Surrogate-model predictions

TiO2 (I41/amd), interstitial As diffusion, anatase, charge -1
functional: ML-estimated r2SCAN
rate-limiting migration barrier: 1.13 eV

WS2 (P63/mmc), interstitial chlorine diffusion, bulk 2H, charge +1
functional: ML-HSE06
activation energy for migration: 0.89 eV

4H-SiC, +2 state of the Ni interstitial
functional: ML-estimated r2SCAN
kinetic barrier to long-range diffusion: 2.38 eV

TiN (Fm-3m), Co hopping via vacancies, rock-salt, on N's site, paired with a vacancy of N
functional: ML-predicted r2SCAN
migration barrier: 3.63 eV

zinc-blende BAs, Ti_B bound to a nearest-neighbour B vacancy [-2]
functional: ML-HSE06
migration barrier: 3.84 eV

In2O3, interstitial Ti in the +3 charge state, bixbyite
functional: ML-estimated r2SCAN
rate-limiting migration barrier: 1.48 eV

rock-salt TiC, Se substituting Ti and migrating via a Ti vacancy
functional: estimated r2SCAN
migration barrier: 5.32 eV

Ge (Fd-3m), Nb migration by the vacancy mechanism, diamond-cubic, on Ge's site, paired with a vacancy of Ge, charge +1
functional: ML-predicted r2SCAN
migration barrier: 1.53 eV

Al2O3 (C2/m), niobium hopping via vacancies, θ-phase, on Al's site, paired with a vacancy of Al, charge -2
functional: ML-predicted HSE06
migration barrier: 2.7 eV

Cu2O, Ru(i) in charge state +2, cuprite
functional: ML-HSE06
migration barrier: 1.13 eV

GaSb (F-43m), C(Ga) diffusing via V(Ga), q = 0, zinc-blende
functional: ML-r2SCAN
migration barrier: 2.28 eV

Si (Fd-3m), mobile interstitial Cu in the +2 charge state, diamond-cubic
functional: estimated HSE06
migration barrier: 0.35 eV

NiSi (Pnma), F substituting Ni and migrating via a Ni vacancy, orthorhombic
functional: ML-predicted r2SCAN
kinetic barrier to long-range diffusion: 2.1 eV

bixbyite Y2O3, vacancy-assisted P on O sites (with V_O) in the +1 charge state
functional: ML-estimated r2SCAN
migration enthalpy: 2.03 eV

ZnO (P63mc), vacancy-mediated nitrogen diffusion, wurtzite, on O's site, paired with a vacancy of O, charge -1
functional: ML-estimated HSE06
migration barrier: 2.84 eV

Y3Al5O12, Co interstitial [+1], garnet
functional: surrogate HSE06
migration energy: 0.62 eV

ZnS (F-43m), As on interstitial sites in the -1 charge state, zinc-blende
functional: ML-HSE06
kinetic barrier to long-range diffusion: 0.8 eV

ZrSiO4 (I41/amd), tantalum migration by the interstitial mechanism, zircon-type, charge +5
functional: ML-estimated r2SCAN
migration energy: 1.06 eV

InGaZnO4 (P2/m), P_i(-1), ordered crystalline
functional: ML-predicted r2SCAN
long-range migration barrier: 1.02 eV

Sc2O3 (Ia-3), Ni_i^+1, bixbyite
functional: estimated HSE06
hopping barrier for long-range diffusion: 1.01 eV

bulk 2H-WSe2, interstitial S [+1]
functional: ML-predicted HSE06
kinetic barrier to long-range diffusion: 1.03 eV

YOF (R-3m), Sb migration by the vacancy mechanism, rhombohedral, on Y's site, paired with a vacancy of Y, charge -1
functional: ML-estimated HSE06
kinetic barrier to long-range diffusion: 3.37 eV

CdTe, F on Te moving with a neighbouring V_Te in the -1 charge state, zinc-blende
functional: ML-predicted r2SCAN
migration barrier: 1.92 eV

ZrO2, Ba_Zr bound to a nearest-neighbour Zr vacancy in charge state -6, monoclinic
functional: ML-predicted HSE06
migration barrier: 2.91 eV

HfO2 (P21/c), S in interstitial configuration in charge state 0, monoclinic
functional: ML-predicted r2SCAN
energy barrier for diffusion (excluding formation): 1.74 eV

ZnTe (F-43m), interstitial bromine diffusion, zinc-blende, charge +3
functional: surrogate r2SCAN
migration enthalpy: 0.92 eV

CoSi2, O_Si–V_Si pair, fluorite-type
functional: ML-predicted r2SCAN
diffusion barrier: 2.01 eV

AlN, -2 state of Ni_Al with a neighbouring V_Al, wurtzite
functional: surrogate HSE06
diffusion barrier: 2.73 eV

MoS2, +2 state of interstitial Ru atoms, bulk 2H
functional: surrogate HSE06
activation energy for migration: 1.36 eV

GaP (F-43m), Zr(i) carrying total charge +4, zinc-blende
functional: ML-predicted r2SCAN
migration barrier: 2.22 eV

C, Re_C + V_C complex in the -1 charge state, diamond-cubic
functional: surrogate r2SCAN
activation energy for migration: 7.68 eV

quartz-type GeO2, C_int in charge state +4
functional: ML-estimated r2SCAN
energy barrier for diffusion (excluding formation): 1.38 eV